Estimated by a model fitted to DFT

tetragonal GeO2 (100) on top of monoclinic Al2O3 (100)
functional: surrogate r2SCAN+rVV10
work of separation: 0.61 J/m2

tetragonal Ta3B2 (111) on top of tetragonal CrO2 (101)
functional: surrogate r2SCAN+rVV10
work of separation: 4.36 J/m2

cubic Nb3Au (100) on top of cubic HfW2 (100)
functional: surrogate r2SCAN+rVV10
work of separation: 5.99 J/m2

tetragonal InPS4 (100) on top of hexagonal BeO (10-10)
functional: surrogate r2SCAN+rVV10
work of separation: 0.25 J/m2

cubic Cu (110) on top of trigonal Ta2C (01-11)
functional: surrogate r2SCAN+rVV10
work of separation: 3.28 J/m2

rhombohedral HgIn (10-14) on top of tetragonal Ag2BaGeS4 (110)
functional: surrogate r2SCAN+rVV10
remark: this method failed a lab check: work of separation
work of separation: 1.05 J/m2

cubic Fe3O4 (111) on top of TaN (10-10) [P-62m]
functional: surrogate r2SCAN+rVV10
work of separation: 4.32 J/m2

cubic YbHg (110) on top of cubic TiN (100)
functional: surrogate r2SCAN+rVV10
work of separation: 1.55 J/m2

tetragonal TiGa3 (001) on top of trigonal Er2O2Se (01-11)
functional: surrogate r2SCAN+rVV10
remark: this method failed a lab check: work of separation
work of separation: 1.33 J/m2

cubic Au (110) on top of tetragonal MgSb2O6 (101)
functional: surrogate r2SCAN+rVV10
remark: this method failed a lab check: work of separation
work of separation: 0.79 J/m2

tetragonal W5Si3 (110) on top of cubic NiAl (110)
functional: surrogate r2SCAN+rVV10
work of separation: 3.69 J/m2

Fm-3m ScSb(100) on P63/mmc Ta3AlC2(0001)
functional: surrogate r2SCAN+rVV10
work of separation: 2.72 J/m2

CuZn (110) bonded to β-silicon nitride-structured Si3N4 (0001)
functional: surrogate r2SCAN+rVV10
remark: this method failed its lab check
work of separation: 1.37 J/m2

cubic YB6 (110) on top of cubic Cu (110)
functional: surrogate r2SCAN+rVV10
work of separation: 2.71 J/m2

hexagonal Mg (0001) on top of rhombohedral NaN3 (01-12)
functional: surrogate r2SCAN+rVV10
remark: this method failed a lab check: work of separation
work of separation: 0.39 J/m2

cubic NaBr (100) on top of tetragonal TeO2 (101)
functional: surrogate r2SCAN+rVV10
work of separation: 0.36 J/m2